Surrogate-model predictions

At the surrogate r²SCAN+rVV10 level, tetragonal TiGa₃(001) on a rhombohedral CaCN₂(01-12) substrate (remark: this method failed a lab check: work of separation) shows a work of separation of 1.02 J/m².

According to surrogate r²SCAN+rVV10, D019 Ti₃Al(20-21) on a rhombohedral Ti₅Al₂C₃(0001) substrate has a work of separation of 4.2 J/m².